These calculated values have been blurred a little, so none is exact.

As for Hf on La's site next to Sr on La's site in hexagonal La2O3 (P-3m1), the E_CBM - E(1+/0) with approximate DFT-HSE06 comes out at 4.66 eV.
With the approximate DFT-HSE06 functional, the E_CBM - E(2-/3-) for an As-vacancy complex in germanium (Ge) works out to -0.19 eV.
Method: approximate DFT-HSE06; property: E_CBM - E(2+/0); structure: a N vacancy adjacent to an interstitial H atom in sinoite (disilicon dinitride oxide) (remark: v_N–H_i(0) can rearrange into a lower defect; v_N–H_i can rearrange into a lower defect); value: 4.89 eV.
Approximate DFT-HSE06 E_CBM - E(5+/3+) for N replacing O adjacent to Sr replacing Hf in hafnium dioxide (HfO₂) (Pca2₁) (remark: the host may rearrange around N_O–Sr_Hf(+5); N_O–Sr_Hf(+5) may not be converged; the host may rearrange around N_O–Sr_Hf(+3)): about 4.94 eV.
Evaluating the E_CBM - E(3+/1+) for Si replacing Zn adjacent to an interstitial H atom in zinc(II) oxide (ZnO) with approximate DFT-HSE06 gives 0.46 eV.
Turning to a C-on-Si antisite adjacent to a Si-on-C antisite in 4H-carborundum, the approximate DFT-HSE06 E_CBM - E(1+/0) amounts to about 2.71 eV.
In the approximate DFT-HSE06 description of Ta on Hf's site next to interstitial O in HfZrO4 (Pc, an ordered alloy) (remark: the host may rearrange around Ta_Hf–O_i(+3)), the E_CBM - E(3+/1+) is about 5.08 eV.
Using approximate DFT-HSE06, we find that the E_CBM - E(1+/1-) for N replacing As adjacent to S replacing As in gallium(III) arsenide (GaAs) (remark: the host may rearrange around N_As–S_As(-1)) is about -0.15 eV.
We consider In on Zn's site next to a vacancy of Zn in zinc-blende ZnSe (F-43m), for which the approximate DFT-HSE06 E_CBM - E(0/1-) is about 1.4 eV.
